Formula	Space group	Case	Theory	Remark	Result
Sn2CaRb2CsBr9	P3	-	ML-HSE06	-	estimated band gap 2.80 eV
cubic NiMnSb(110) on top of tetragonal NaMgAs(001)	-	-	ML-r2SCAN+rVV10	this method failed a lab check	work of separation 0.61 J/m²
a-Si0.95Zr0.05OxNy (N/(N+O) = 0.49)	-	-	ML-r2SCAN+rVV10	a learned potential made the glass	Young's modulus 159 GPa
VIn31P32	P-43m	-	ML-r2SCAN+rVV10	-	formation energy -0.35 eV per atom
Hf3Mo/a-ZrO2	-	-	ML-r²SCAN	a learned potential made the glass; this method failed a lab check	effective work function 3.70 eV
In0.1875Al0.6875Ga0.125As/Al0.0625Ga0.9375As0.25Sb0.75 interface, pseudomorphic on Zn0.125Mg0.875S(110)	-	-	ML-HSE06 + SOC	this method failed a lab check	electron barrier from the first layer into the second -0.12 eV
Ni6Te3PdSe	Fm-3m	neutral missing selenium atom (v_Se), Se-rich	ML-r²SCAN	-	formation energy 2.21 eV
Cr2ZrSc	F-43m	-	ML-r²SCAN	-	plasma frequency 3.15 eV